A fitted model's guesses (not first-principles results)

1. Ag(100) contact to Ba2In2O5(100): ML-r²SCAN+rVV10 with HSE06 band edges (remark: this method failed a lab check) ΦBn 1.4 eV
2. Fe(110) contact to Ba3Nb2O8(01-12), coincidence cell 2: ML-r²SCAN+rVV10 with HSE06 band edges (remark: this method failed a lab check) ΦBn 2.0 eV
3. ScAl3(110) contact to ZnO2H2(101): ML-r²SCAN+rVV10 with HSE06 band edges (remark: this method failed a lab check) ΦBn 0.5 eV
4. PrMg2(111) contact to Lu2Si2O7(110): ML-r²SCAN+rVV10 with HSE06 band edges (remark: this method failed a lab check; 4f levels left out) ΦBn 1.3 eV
5. Im-3m Ta(110) on Pm-3m KZnF3(100), fit 2: ML-r²SCAN+rVV10 with HSE06 band edges (remark: this method failed a lab check) ΦBn 2.0 eV
6. TaO2(100) contact to Sb2Se3(100): ML-r²SCAN+rVV10 with HSE06 band edges (remark: this method failed a lab check) ΦBn 0.1 eV
7. RuAl(110) contact to MnF2(100): ML-r²SCAN+rVV10 with HSE06 band edges (remark: this method failed a lab check) ΦBn 2.6 eV
8. MoP(10-10) contact to VS4(11-1): ML-r²SCAN+rVV10 with HSE06 band edges (remark: this method failed a lab check) ΦBn 1.0 eV
9. P-6m2 WN(10-10) on F-43m InP(100): ML-r²SCAN+rVV10 with HSE06 band edges (remark: this method failed a lab check) ΦBn 0.7 eV
10. K(111) contact to SiSe2(110), coincidence cell 4: ML-r²SCAN+rVV10 with HSE06 band edges (remark: this method failed a lab check) ΦBn 0.2 eV
11. TbZn(110) contact to ZnTe(110): ML-r²SCAN+rVV10 with HSE06 band edges (remark: this method failed a lab check; 4f levels left out) ΦBn 0.8 eV
12. Pm-3m MgAu(110) on P21/c ZrO2(110): ML-r²SCAN+rVV10 with HSE06 band edges (remark: this method failed a lab check) ΦBn 1.1 eV
13. FePt(100) contact to MgB7(010): ML-r²SCAN+rVV10 with HSE06 band edges (remark: this method failed a lab check) ΦBn 1.2 eV
14. CuTe(001) contact to Sb2Se3(101): ML-r²SCAN+rVV10 with HSE06 band edges (remark: this method failed a lab check) ΦBn 0.4 eV
15. VH2(111) contact to CuGaS2(101): ML-r²SCAN+rVV10 with HSE06 band edges (remark: this method failed a lab check) ΦBn 1.1 eV
16. Na(100) contact to Li3P(0001): ML-r²SCAN+rVV10 with HSE06 band edges (remark: this method failed a lab check) ΦBn -0.1 eV
17. NbAs(103) contact to rhombohedral Al2O3(01-12): ML-r²SCAN+rVV10 with HSE06 band edges (remark: this method failed a lab check) ΦBn 4.3 eV
18. VH2(111) contact to BiI3(01-12): ML-r²SCAN+rVV10 with HSE06 band edges (remark: this method failed a lab check) ΦBn 0.2 eV
19. Im-3m Fe(111) on P63mc PbI2(0001) [4H polytype]: ML-r²SCAN+rVV10 with HSE06 band edges (remark: this method failed a lab check) ΦBn -0.5 eV
20. Cmcm YGe3(010) on R-3m AgScO2(01-12), fit 2: ML-r²SCAN+rVV10 with HSE06 band edges (remark: this method failed a lab check) ΦBn 0.8 eV
21. TaN(10-10) (P-6m2) contact to YPO4(110): ML-r²SCAN+rVV10 with HSE06 band edges (remark: this method failed a lab check) ΦBn 4.3 eV
22. Cr2AlC(0001) contact to TlInTe2(211): ML-r²SCAN+rVV10 with HSE06 band edges (remark: this method failed a lab check) ΦBn 0.1 eV
23. hexagonal NbN(10-10) contact to CeO2(111), coincidence cell 3: ML-r²SCAN+rVV10 with HSE06 band edges (remark: this method failed a lab check) ΦBn 0.8 eV
24. MnPt(101) contact to Bi2MgO6(100): ML-r²SCAN+rVV10 with HSE06 band edges (remark: this method failed a lab check) ΦBn -0.9 eV